Rough figures, taken from calculations and perturbed at random

approximate DFT-HSE06 predicts that the chlorine-hydrogen pair (Cl<sub>O</sub>–H<sub>i</sub>) in corundum (aluminium oxide) (remark: a lower state of Cl_O–H_i(+3) may be missing) has an ε(2+/3+) − E<sub>v</sub> of 0.04 eV.
approximate DFT-HSE06 gives In on Zn's site next to interstitial H in wurtzite ZnO (P63mc) an ε(0/2+) − E<sub>v</sub> of 1.97 eV.
approximate DFT-HSE06 predicts that the phosphorus-vacancy pair (P<sub>Si</sub>–Va<sub>N</sub>) in β-trisilicon tetranitride (remark: P_Si–v_N can rearrange into a lower defect) has an ε(0/2+) − E<sub>v</sub> of 1.9 eV.
approximate DFT-HSE06 gives the lanthanum-yttrium pair (La<sub>Hf</sub>–Y<sub>Hf</sub>) in ferroelectric orthorhombic hafnium dioxide (remark: the host may rearrange around La_Hf–Y_Hf(+2); the host may rearrange around La_Hf–Y_Hf(+1)) an ε(+/2+) − E<sub>v</sub> of 0.82 eV.
approximate DFT-HSE06 predicts that the magnesium-hydrogen pair (Mg<sub>Sc</sub>–H<sub>i</sub>) in cubic scandium(III) oxide (Ia-3, no. 206) has an ε(2−/0) − E<sub>v</sub> of 4.18 eV.
approximate DFT-HSE06 gives Zr on In's site next to interstitial O in bixbyite In2O3 (Ia-3) an ε(−/+) − E<sub>v</sub> of 1.98 eV.
approximate DFT-HSE06 predicts that the boron-boron pair (B<sub>Si</sub>–B<sub>Si</sub>) in low quartz (silicon dioxide) has an ε(2−/−) − E<sub>v</sub> of 3.38 eV.
approximate DFT-HSE06 gives Mo vacancy in 2H-MoS2 (P63/mmc) an ε(−/0) − E<sub>v</sub> of 0 eV.